{"formula": "SnNb2O6", "sg": "R3m", "case": "at 300 K", "xc": "ML-r2SCAN", "κL (isotopically pure) [W/m-K]": 1.39}
{"formula": "Ba3Pd4Ge4", "sg": "Immm, no. 71", "xc": "ML-r2SCAN", "heat of formation [eV per atom]": -0.72}
{"formula": "a-Ti0.64La0.28Si0.08O1.86", "xc": "ML-HSE06", "remark": "a learned potential made the glass", "estimated band gap including tail states [eV]": 4.32}
{"formula": "amorphous silicon magnesium oxynitride (Si0.93Mg0.07O1.175N0.503)", "xc": "ML-r2SCAN", "remark": "a learned potential made the glass", "E_form [eV per atom]": -2.25}
{"formula": "GeO2", "sg": "P42/mnm", "case": "Cl on O's site", "xc": "ML-r²SCAN with HSE06 band edges", "remark": "further charges may be stable", "(+1/0) donor level above the valence band [eV]": 3.73}
{"formula": "Na2UOS3", "sg": "Immm, no. 71", "xc": "ML-r²SCAN+rVV10", "hole effective mass [m₀]": 1.22}
{"formula": "MgCoGe", "sg": "Pnma, no. 62", "xc": "ML-r2SCAN", "remark": "without LO-TO splitting", "highest phonon wavenumber at q = 0 (without LO–TO splitting) [cm^-1]": 306}
{"formula": "Zr5Hg2Ca", "sg": "I4/mmm, no. 139", "xc": "ML-r2SCAN", "heat of formation [eV per atom]": -0.14}